Approximate values: calculated results with some random noise added.

The approximate r²SCAN result for the conduction-band edge of GaAs above that of Ge of the GaAs-on-Ge(001) heterojunction is -0.17 eV.
Approximate r²SCAN energy of segregation per defect for the Ru (202̄3) grain boundary (structure 2) with O at interstitial sites 1, 2 and 3: -2.3 eV.
The table lists the approximate r²SCAN E(solute at interface) − E(solute in bulk Si₀.₇₅Ge₀.₂₅) for C in place of Ge or Si at the interface of Si0.75Ge0.25 on Si(001) (1.69×10¹⁴ per cm²) (remark: the alloy is an ordered stand-in) as about 0.0 eV.
What does approximate r²SCAN give for the interface segregation energy E_seg with respect to bulk Si of Zn in place of Ge or Si at the interface of Si on Si0.75Ge0.25(001) (0.83×10¹⁴ per cm²) (remark: the alloy is an ordered stand-in)? about -0.2 eV.
For the single-layer hafnium disulfide/tungsten(100) interface (remark: this method failed a lab check: a barrier's change between two contacts, against spectra), the approximate r²SCAN+rVV10 with HSE06 band edges electron injection barrier is about 0.8 eV.
What does approximate r²SCAN give for the E(solute at interface) − E(solute in bulk In₀.₅Ga₀.₅P) of substitutional Mg on the Al, Ga or In site at the In₀.₅Al₀.₅P/In₀.₅Ga₀.₅P(001) heterointerface (areal density 0.78 × 10¹⁴ cm⁻²)? 0.1 eV.
At the approximate HSE level, the association energy (positive = bound) for neutral defects for the O–Mg complex (O_N–Mg_Ga) in hexagonal gallium(III) nitride is 4.5 eV.
Modelling Ga on Zr's site next to N on O's site in monoclinic ZrO2 (P21/c) with approximate HSE, one finds that the association energy (positive = bound) for neutral defects is 2.5 eV.
Based on approximate r²SCAN, the lowest total energy found for defects 4.44 Å apart minus that of the nearest pair in the 0 charge state for the O–O complex (O_S–O_S) in tungstenite (tungsten disulphide) (P6₃/mmc) is estimated at about -0.09 eV.
If approximate r²SCAN is used for Vac_Pt-mediated Ni_Pt diffusion in fcc platinum (Fm3̄m), the resulting vacancy formation energy is about 0.31 eV.
